Approximate values: calculated results with some random noise added.

Turning to Mo on In's site in bixbyite In2O3 (Ia-3), the approximate HSE06 ε(2+/3+) − Ev amounts to about 1.49 eV.
The approximate HSE06 number for the ε(0/+) − Ev of a C_Si-Sn_Si pair in alpha-quartz SiO₂ (#154) is 1.14 eV.
Method: approximate r2SCAN; property: ε(2+/3+) − Ev; structure: Hf on Si's site next to S on O's site in α-quartz SiO2 (P3221) (remark: Hf_Si–S_O(+3) may not be converged; the host may rearrange around Hf_Si–S_O(+2)); value: -0.07 eV.
The approximate PBE0 prediction for the ε(+/2+) − Ev of an Al_Mg-B_Mg pair in MgO (remark: Al_Mg–B_Mg can rearrange into a lower defect) is about 5.98 eV.
We consider a Cl_O-F_O pair in baddeleyite (ZrO₂), for which the approximate HSE06 ε(+/2+) − Ev is 4.48 eV.
For a system consisting of a La_Zr-Sc_Hf pair in ordered Hf₀.₅Zr₀.₅O₂ (#7, an ordered alloy), the approximate HSE06 ε(2-/0) − Ev is about 1.26 eV.
We report the approximate HSE06 ε(3-/2-) − Ev for a Va_Mo center in molybdenite (MoS₂) (#194) (remark: v_Mo(-3) may not be converged) as 1.5 eV.
For a Ca_Ga-Li_Ga pair in beta-Ga₂O₃ (remark: the host may rearrange around Ca_Ga–Li_Ga(+1)), the ε(0/+) − Ev at the approximate PBE0 level of theory is 0.95 eV.
As for a N_O-Fᵢ pair in baddeleyite (ZrO₂) (remark: N_O–F_i(0) can rearrange into a lower defect; N_O–F_i can rearrange into a lower defect), the ε(2-/0) − Ev with approximate PBE0 comes out at about 2.9 eV.
For a system consisting of a La_Hf-Zr_Hf pair in HfO₂ (#29) (remark: the host may rearrange around La_Hf–Zr_Hf(+1); the host may rearrange around La_Hf–Zr_Hf(+2)), the approximate r2SCAN ε(+/2+) − Ev is about -0.3 eV.
In approximate HSE06, the ε(3-/2-) − Ev associated with a N_O-Si_Hf pair in zircon-type HfSiO₄ is 5.86 eV.
For Si on Zr's site next to Ta on Zr's site in monoclinic ZrO2 (P21/c), the approximate HSE06 ε(+/2+) − Ev is 0.66 eV.
We consider Ga on Zr's site in monoclinic ZrO2 (P21/c), for which the approximate r2SCAN ε(-/0) − Ev is about 0.80 eV.
This section concerns a Ga_Al-Nᵢ pair in AlN, whose ε(3-/-) − Ev in approximate r2SCAN is 4.70 eV.
At the approximate HSE06 level, the ε(-/0) − Ev for a Hf_Al-Va_Al pair in alpha-Al₂O₃ (#167) is 2.2 eV.
For a Zn_Ga-Gaᵢ pair in GaN (remark: Zn_Ga–Ga_i(+2) has rearranged away from the named sites; Zn_Ga–Ga_i(0) has rearranged away from the named sites), the ε(0/2+) − Ev at the approximate r2SCAN level of theory is about 2.45 eV.
Property: ε(5-/4-) − Ev; system: a Nb_Hf-Va_Hf pair in baddeleyite-type HfO₂ (remark: Nb_Hf–v_Hf(-4) may not be converged; Nb_Hf–v_Hf(-5) may not be converged; Nb_Hf–v_Hf can rearrange into a lower defect; at or just beyond a band edge in HSE06); approximate PBE0 value: 6.21 eV.
